Surrogate-model predictions

Calculations on Ag substituting for Ge and interstitial H on neighbouring sites in quartz-type GeO2 with ML-HSE06 yield a binding energy (positive if they attract) (Ag_Ge(-2) + H_i(+1) → Ag_Ge–H_i(-1)) of 2.63 eV.
Calculations on Nb substituting Si and migrating via a Si vacancy in C54 TiSi2 with ML-estimated r2SCAN yield a diffusion barrier of 1.52 eV.
With estimated HSE06, we obtain for Sn substituting for Hf adjacent to I at a site normally held by O in monoclinic HfO2 (space group P21/c) a reaction energy gain for I_O(+3) + Sn_Hf(0) → I_O–Sn_Hf(+3) of 0.4 eV.
With surrogate HSE06, we obtain for one N atom in place of a host O atom and one Be atom in an interstitial position on neighbouring sites in hexagonal La2O3 (space group P-3m1) (remark: shallow levels aren't counted) a +1/-1 charge-state transition energy above the VBM of 4.34 eV.
With ML-HSE06, we obtain for a single Be interstitial and one N atom in place of a host As atom side by side in zinc-blende BAs a binding energy (Fermi level at the valence band's top) of 0.96 eV.
With ML-predicted HSE06, we obtain for Fe on the In sublattice adjacent to W on the In sublattice in In0.5Ga0.5As, with In and Ga in alternate (001) planes (the real alloy is mostly random) a neutral-state association energy of 0.54 eV.
With ML-HSE06, we obtain for Li on the Al site paired with a Mo atom occupying an Al site in theta-Al2O3 (remark: shallow levels aren't counted) a position of the +2/+1 level above the VBM of 0.22 eV.
With estimated HSE06, we obtain for Cu on Si's site next to Na on Si's site in HfSiO4 (space group I41/amd) a pair binding energy (Cu_Si(-2) + Na_Si(-2) → Cu_Si–Na_Si(-4)) of -0.45 eV.
Calculations on substitutional Ta on the Si site and the Na_Si substitutional defect on neighbouring sites in β-Si3N4 with ML-HSE06 (remark: shallow levels aren't counted) yield an energy of the 0/-1 transition above the valence band top of 1.75 eV.
Calculations on Ge occupying one Zr site in the first coordination shell of Si occupying one Zr site in monoclinic ZrO2 with estimated HSE06 yield an association energy for Ge_Zr(-2) + Si_Zr(0) → Ge_Zr–Si_Zr(-2) of 0.57 eV.
With ML-estimated r2SCAN, we obtain for interstitially diffusing Ge carrying total charge +4 in BN (zinc-blende) a hopping barrier for long-range diffusion of 3.5 eV.
With surrogate HSE06, we obtain for the Be_Ge-Be_Ge complex in germanium a binding energy evaluated at the valence band's top of -0.5 eV.
With ML-HSE06, we obtain for In at a site normally held by Mo and P occupying one S site on neighbouring sites in bulk 2H-MoS2 (remark: shallow levels aren't counted) a thermodynamic -1/-2 level above the valence band of 0.52 eV.
With ML-estimated r2SCAN, we obtain for Te(O) diffusing via V(O) with charge +2 in α-quartz SiO2 an energy barrier for diffusion (excluding formation) of 4.03 eV.
Calculations on substitutional C on the N site in the first coordination shell of Re at a site normally held by Al in wurtzite AlN with ML-predicted HSE06 yield a binding energy (positive if they attract) (between neutral defects) of 3.04 eV.
Calculations on In migration by the vacancy mechanism in ZnO (space group P63mc) (wurtzite, on Zn's site, paired with a vacancy of Zn, charge -1) with ML-estimated HSE06 yield a migration enthalpy of 1.24 eV.
Calculations on In migration by the interstitial mechanism in SiC (space group P63mc) (4H, charge 0) with ML-r2SCAN yield an activation energy for migration of 1.9 eV.
With ML-estimated r2SCAN, we obtain for tungsten hopping via vacancies in CoSi2 (space group Fm-3m) (fluorite-type, on Si's site, paired with a vacancy of Si) a migration barrier of 2.25 eV.
With ML-r2SCAN, we obtain for interstitial Sr atoms in charge state +2 in Si (space group Fd-3m) (diamond-cubic) a migration barrier of 1.52 eV.
With ML-predicted HSE06, we obtain for a complex of La substituting for Zn and substitutional Ca on the Zn site at nearest-neighbour separation in zinc-blende ZnTe a binding energy (positive if they attract) (between neutral defects) of 0 eV.
Calculations on Si occupying one W site adjacent to a single K interstitial in tungstenite (WS2) (space group P63/mmc) with ML-estimated HSE06 yield an energy lowering upon pairing, Si_W(-1) + K_i(+1) → Si_W–K_i(0) of 0.73 eV.
Calculations on As on O's site next to Hf on Y's site in bixbyite Y2O3 with estimated HSE06 yield an energy lowering upon pairing, As_O(+2) + Hf_Y(+1) → As_O–Hf_Y(+3) of -0.06 eV.
Calculations on an I atom occupying an O site beside Ag in place of one Sn atom in alpha-SnO with ML-estimated HSE06 yield a pair binding energy (Ag_Sn(0) + I_O(+1) → Ag_Sn–I_O(+1)) of 0.6 eV.
With ML-HSE06, we obtain for the nearest-neighbour pair of Be substituting for Ga and La substituting for Ga in wurtzite GaN (remark: shallow levels aren't counted) a transition level for +1/0 relative to the VBM of 0.37 eV.